Estimates, from a fitted model

Columns: ML-estimated lattice thermal conductivity [W m⁻¹ K⁻¹]; ML-estimated volume modulus [GPa]; ML-estimated Debye temperature [K]
Ba0.96Rh3.68Ru0.32Sb11.94 2.03 94 250
NbGaPt2 1.54 202 180
EuZn2Bi2 1.92 40.3 170
Fe0.9Cr0.1Sb2 2.68 89 310
TaInFe2 9.9 175 360
Ca0.98Fe4Sb11.98P0.1 1.60 90 300
ZnSi0.85Ge0.15N2 32.9 205 700
OTiFe2 13.5 186 490
Sb2ZnSi 11.3 59 280
TaGeCo2 8.9 217 330
DyZn2Sb2 2.84 57 230
TbCrS 7.9 88 330
LiCaSb 2.39 38.6 300
RbInCo2SiS6 2.17 30.4 250
Al2CdAg3Bi3Te10 0.394 33.3 150
Fe1.88Se0.12Mo 9.1 224 430